Rough figures, taken from calculations and perturbed at random

Q: What does approximate HSE06 give for a single Y atom replacing Al in the first coordination shell of the Y-on-Al substitution in α-Al2O3?
A: The transition level for +2/+1 relative to the VBM is -0.09 eV.

Q: What does approximate r2SCAN give for Zr migration by the vacancy mechanism in TiN in Fm-3m (rock-salt, on Ti's site, paired with a vacancy of Ti)?
A: The migration barrier (in all three dimensions) is 4.01 eV.